Rough figures, taken from calculations and perturbed at random.

We consider indium interstitial migration in TeZn (F-43m, zinc-blende, 3+ charge state) (remark: In r2SCAN a form with the displaced host atom further from the guest, or the host further rearranged, lies up to 0.9 eV below the lowest compact form), for which the approximate HSE 3D migration energy barrier E_m is 0.8 eV.
We report the approximate HSE06 with spin–orbit coupling CBO (second layer relative to the first layer) for the GaAs/In0.125Al0.625Ga0.25As0.375P0.625 heterojunction, strained to AlAs0.6875P0.3125 (001) as about -0.09 eV.
In the approximate HSE description of a pair made of tantalum substituting for hafnium and aluminum substituting for hafnium (Ta_Hf–Al_Hf) in ordered Hf0.5Zr0.5O2 (Pc, long-range-ordered alloy) (remark: some electrons of Al_Hf–Ta_Hf(-4) may be the host's own; Al_Hf–Ta_Hf(-4) may not be converged), the trap level E_t − E_v (4-/2-) is about 5.61 eV.
Note that the approximate r2SCAN+rVV10 energy per unit area to separate the interface into unrelaxed slabs for the NbC(100)/1L-α-In2Se3 (octahedral In down) contact (remark: the sheet didn't stay whole) is about 0.85 J/m^2.
The table lists the approximate HSE06 (Ansatz, on a learned potential's structure, mesh ang: 24) average segregation energy per defect for a Σ11(113) iridium grain boundary containing an interstitial hydrogen impurity at site 1 as about -0.79 eV.
Within the approximate HSE approximation, the impurity energy difference (In0.5Ga0.5As bulk minus InP bulk) for Ge in place of Ga or In at the interface of In0.5Ga0.5As on InP(001) (1.43×10¹⁴ per cm²) takes the value -0.16 eV.
Estimated trap level E_t − E_v (3-/-) for a pair made of a magnesium-site vacancy and boron substituting for magnesium (V_Mg–B_Mg) in rock-salt MgO (remark: at or just beyond a band edge in HSE06) (approximate r²SCAN): about 6.1 eV.
Based on approximate r²SCAN, the 3D migration energy barrier E_m for diffusion of the As_P-V_P complex in GaP (F-43m, zinc-blende, 1- charge state) is estimated at 2.27 eV.
Density functional theory with approximate HSE puts the association energy for neutral defects (positive means attraction) for a pair made of strontium substituting for hafnium and strontium substituting for hafnium (Sr_Hf–Sr_Hf) in ordered Hf0.5Zr0.5O2 (Pc, long-range-ordered alloy) (remark: the host may rearrange around Sr_Hf–Sr_Hf(0)) at 1.0 eV.
The table lists the approximate r2SCAN+rVV10 with HSE06 band edges CBO (film relative to the substrate) for the cubic GaN(110)/monoclinic Ta2O5(110) interface as about -0.35 eV.
The predicted E_seg (relative to bulk GaN) for oxygen occupying the nitrogen site at the boundary between the In0.25Ga0.75N layer and the underlying GaN(0001) (2.85 x 10^14 cm^-2), using approximate r²SCAN, is about -0.46 eV.
Within approximate r²SCAN, the impurity-vacancy binding energy (positive for attraction) for Co migration by the vacancy mechanism in Pt (Fm-3m, fcc, on Pt's site, paired with a vacancy of Pt) (remark: In r2SCAN the guest polarises the host, so that the supercell has 24 Bohr magnetons at the lowest form, and 20 at the saddle; The program warned of saddle_point at the lowest form or on the highest hop, so an electronic state may not be the lowest) comes to about 0.04 eV.
The table lists the approximate r²SCAN metastable trap level E_t − E_v (0/+) for a pair made of strontium substituting for lanthanum and nitrogen substituting for oxygen (Sr_La–N_O) in rhombohedral AlLaO3 (R-3c) (remark: the host may rearrange around N_O–Sr_La(+1)) as 0.26 eV.
Question: For a pair made of lithium substituting for magnesium and fluorine substituting for oxygen (Li_Mg–F_O) in rock-salt MgO, what is the association energy for neutral defects (positive means attraction) in approximate HSE? Answer: 6.98 eV.
